Surrogate-model predictions

formula  method  remark  result
tetragonal Hf$_{3}$Si$_{2}$ (100)/ζ-Fe2N-type W$_{2}$C (010) junction  surrogate r2SCAN+rVV10  -  interface separation energy 4.7 J/m^2
monoclinic Ta$_{6}$S (001)/tetragonal Ti$_{5}$Se$_{4}$ (110) junction  surrogate r2SCAN+rVV10  -  interface separation energy 2.49 J/m^2
hexagonal Hf (0001)/rhombohedral TlBiTe$_{2}$ (01-12) junction  surrogate r2SCAN+rVV10  this method failed a lab check: work of separation  interface separation energy 2.18 J/m^2
tetragonal Sn (100)/cubic BaMoO$_{3}$ (100) junction  surrogate r2SCAN+rVV10  -  interface separation energy 1.13 J/m^2
Cu3Au-type VIr$_{3}$ (110)/orthorhombic Bi$_{2}$S$_{3}$ (100) junction  surrogate r2SCAN+rVV10  this method failed a lab check: work of separation  interface separation energy 2.27 J/m^2
Cmcm BaPd(010) on Immm V3B4(112)  surrogate r2SCAN+rVV10  -  interface separation energy 1.6 J/m^2
Pm-3n Nb3Te(100) on Pm-3m YPt3(100)  surrogate r2SCAN+rVV10  -  interface separation energy 4.85 J/m^2
P-3m1 ZrTe2(0001) on I-42d CuInSe2(110)  surrogate r2SCAN+rVV10  this method failed a lab check: work of separation  interface separation energy 0.22 J/m^2
hexagonal La (0001)/hexagonal Li$_{3}$As (10-10) junction  surrogate r2SCAN+rVV10  this method failed a lab check: work of separation  interface separation energy 0.92 J/m^2
NaCl-type HgPo (110)/orthorhombic ZrGeTe$_{4}$ (010) junction  surrogate r2SCAN+rVV10  this method failed a lab check: work of separation  interface separation energy 0.39 J/m^2
orthorhombic SrZrO$_{3}$ (001)/cubic RbCl (110) junction  surrogate r2SCAN+rVV10  -  interface separation energy 0.55 J/m^2
tetragonal MoO$_{2}$ (100)/Cu3Au-type HfIr$_{3}$ (111) junction  surrogate r2SCAN+rVV10  -  interface separation energy 2.86 J/m^2
rhombohedral B$_{6}$P (10-11)/cubic FeSi (110) junction  surrogate r2SCAN+rVV10  -  interface separation energy 3.68 J/m^2
body-centered cubic W (100)/cubic Laves phase PrMg$_{2}$ (100) junction  surrogate r2SCAN+rVV10  -  interface separation energy 3.48 J/m^2
Fm-3m TiN(100) on Pm-3m BaMoO3(100)  surrogate r2SCAN+rVV10  -  interface separation energy 1.92 J/m^2
Co2Si-type Ni$_{2}$Si (210)–Ca (111) interface  surrogate r2SCAN+rVV10  this method has passed no lab check, and failed one on pairs that react  work of interfacial separation per unit area 2.41 J/m^2
B-terminated aluminium diboride-type MgB$_{2}$ (0001)–CuZn (110) interface  surrogate r2SCAN+rVV10  this method has passed no lab check, and failed one on pairs that react  work of interfacial separation per unit area 3.51 J/m^2
hexagonal PrBr$_{3}$ (10-10)/high-temperature hexagonal BaAl$_{2}$O$_{4}$ (0001) junction  surrogate r2SCAN+rVV10  -  interface separation energy 0.41 J/m^2
cubic LaZn (110)/CsCl-type TiRe (100) junction  surrogate r2SCAN+rVV10  -  interface separation energy 3.85 J/m^2
tetragonal MoO$_{2}$ (001)/monoclinic BiVO$_{4}$ (010) junction  surrogate r2SCAN+rVV10  this method failed a lab check: work of separation  interface separation energy 2.16 J/m^2
face-centered cubic Au (100)/tetragonal ZrH$_{2}$ (101) junction  surrogate r2SCAN+rVV10  -  interface separation energy 2.58 J/m^2
orthorhombic PdSi (111)/orthorhombic Ag$_{2}$O$_{3}$ (110) junction  surrogate r2SCAN+rVV10  this method failed a lab check: work of separation  interface separation energy 5.27 J/m^2
cubic TbHg (110)/tetragonal Ta$_{5}$Si$_{3}$ (101) junction  surrogate r2SCAN+rVV10  -  interface separation energy 2.86 J/m^2
orthorhombic Sc$_{2}$Te$_{3}$ (001)/rhombohedral KYS$_{2}$ (0001) junction  surrogate r2SCAN+rVV10  -  interface separation energy 0.25 J/m^2
hexagonal NbSe$_{2}$ (0001)/B2 SmRh (110) junction  surrogate r2SCAN+rVV10  -  interface separation energy 1.87 J/m^2
zircon-type YPO$_{4}$ (100)–Pb (111) interface  surrogate r2SCAN+rVV10  this method failed a lab check: a work of adhesion's change between two substrates  work of interfacial separation per unit area 0.44 J/m^2
trigonal Ni$_{2}$In$_{3}$ (01-11)/cubic LaMg (100) junction  surrogate r2SCAN+rVV10  -  interface separation energy 2.14 J/m^2
CuAl2-type Ni$_{2}$B (112)–Cu$_{3}$Au (111) interface  surrogate r2SCAN+rVV10  this method has passed no lab check, and failed one on pairs that react  work of interfacial separation per unit area 3.46 J/m^2
Cmcm YGe3(001) on Pbam Ru5Si3(010)  surrogate r2SCAN+rVV10  -  interface separation energy 3.15 J/m^2
orthorhombic Mo$_{2}$C (010)/hexagonal WB$_{2}$ (0001) junction  surrogate r2SCAN+rVV10  -  interface separation energy 5.59 J/m^2
cubic ZrMo$_{2}$ (111)/cubic Fe$_{4}$N (111) junction  surrogate r2SCAN+rVV10  -  interface separation energy 5.17 J/m^2
Pm-3m PbTiO3(100) on F-43m GaSb(100)  surrogate r2SCAN+rVV10  -  interface separation energy 0.99 J/m^2